Surrogate-model predictions

{"compound": "Pm-3m HfRu(100) on Pmc21 InGaN2(010) [wurtzite (10-10)]", "method": "ML-estimated r²SCAN+rVV10", "remark": "this method failed a lab check: work of separation", "work of separation per unit area [J/m^2]": 3.34}
{"compound": "Nb(100) [Im-3m]/Gd2Ti2O7(100) [Fd-3m] interface", "method": "ML-estimated r²SCAN+rVV10", "remark": "this method failed a lab check: work of separation", "work of separation per unit area [J/m^2]": 1.94}
{"compound": "Pnma LaBO3(011) on Fm-3m Xe(111)", "method": "ML-estimated r²SCAN+rVV10", "work of separation per unit area [J/m^2]": 0.22}
{"compound": "YB6(111) [Pm-3m]/PaIr3(111) [Pm-3m] interface", "method": "ML-estimated r²SCAN+rVV10", "work of separation per unit area [J/m^2]": 4.77}
{"compound": "Nb5Te4(100) [I4/m]/CaZn2As2(0001) [P-3m1] interface", "method": "ML-estimated r²SCAN+rVV10", "remark": "this method failed a lab check: work of separation", "work of separation per unit area [J/m^2]": 0.29}
{"compound": "P4/mbm Nb3B2(110) on P42/mnm IrO2(100)", "method": "ML-estimated r²SCAN+rVV10", "work of separation per unit area [J/m^2]": 5.68}
{"compound": "Pt3Si(110) [C2/m]/Fe(110) [Im-3m] interface", "method": "ML-estimated r²SCAN+rVV10", "work of separation per unit area [J/m^2]": 4.41}
{"compound": "AgInSe2(110) [I-42d]/Cs2PbCl6(110) [Fm-3m] interface", "method": "ML-estimated r²SCAN+rVV10", "work of separation per unit area [J/m^2]": 0.23}
{"compound": "GaN(111)A [F-43m]/CaMg2As2(0001) [P-3m1] interface", "method": "ML-estimated r²SCAN+rVV10", "work of separation per unit area [J/m^2]": 1.89}
{"compound": "LiRhO2(0001) [R-3m]/CuInS2(101) [I-42d] interface", "method": "ML-estimated r²SCAN+rVV10", "work of separation per unit area [J/m^2]": 0.44}
{"compound": "Fm-3m PtIn2(111) on R-3m RbDyO2(0001)", "method": "ML-estimated r²SCAN+rVV10", "remark": "this method failed a lab check: work of separation", "work of separation per unit area [J/m^2]": 0.37}
{"compound": "Ru5Si3(110) [Pbam]/InGaSb2(100) [P-4m2] [zincblende (110)] interface", "method": "ML-estimated r²SCAN+rVV10", "remark": "this method failed a lab check: work of separation", "work of separation per unit area [J/m^2]": 2.57}
{"compound": "PdGe(111) [Pnma]/Si3Ge(210) [P-4m2] [diamond structure (310)] interface", "method": "ML-estimated r²SCAN+rVV10", "remark": "this method failed a lab check: work of separation", "work of separation per unit area [J/m^2]": 2.14}
{"compound": "Co(10-11) [P63/mmc]/BN(0001) [P63/mmc] interface", "method": "ML-estimated r²SCAN+rVV10", "remark": "this method failed a lab check: work of separation", "work of separation per unit area [J/m^2]": 0.36}
{"compound": "Au(001) on Ta2Si(112) (CuAl2 structure)", "method": "ML-estimated r²SCAN+rVV10", "remark": "this method has passed no lab check, and failed one on pairs that react", "interface separation energy [J/m^2]": 3.35}
{"compound": "Cr3Si(111) [Pm-3n]/Sn(110) [I41/amd] interface", "method": "ML-estimated r²SCAN+rVV10", "work of separation per unit area [J/m^2]": 2.96}
{"compound": "CuBS2(110) [I-42d]/CaTiSiO5(100) [P21/c] interface", "method": "ML-estimated r²SCAN+rVV10", "work of separation per unit area [J/m^2]": 0.53}
{"compound": "Ti3B4(001) [Immm]/LaBO3(011) [Pnma] interface", "method": "ML-estimated r²SCAN+rVV10", "remark": "this method failed a lab check: work of separation", "work of separation per unit area [J/m^2]": 1.28}
{"compound": "Ti2GaN(0001) [P63/mmc]/NaRhO2(0001) [R-3m] interface", "method": "ML-estimated r²SCAN+rVV10", "remark": "this method failed a lab check: work of separation", "work of separation per unit area [J/m^2]": 1.04}
{"compound": "Pt3Si(11-1) [C2/m]/AgBr(100) [Fm-3m] interface", "method": "ML-estimated r²SCAN+rVV10", "remark": "this method failed a lab check: work of separation", "work of separation per unit area [J/m^2]": 1.29}
{"compound": "NbRh3(100) [Pm-3m]/Ba3SnO(100) [Pm-3m] interface", "method": "ML-estimated r²SCAN+rVV10", "work of separation per unit area [J/m^2]": 2.54}
{"compound": "Pnma IrGe(011) on Fd-3m C(100)", "method": "ML-estimated r²SCAN+rVV10", "remark": "this method failed a lab check: work of separation", "work of separation per unit area [J/m^2]": 3.52}
{"compound": "V3S(110) [I-42m]/YCu5(11-21) [P6/mmm] interface", "method": "ML-estimated r²SCAN+rVV10", "work of separation per unit area [J/m^2]": 2.74}
{"compound": "R-3m B(10-11) on P-3m1 Ge2Sb2Te5(0001)", "method": "ML-estimated r²SCAN+rVV10", "work of separation per unit area [J/m^2]": 1.74}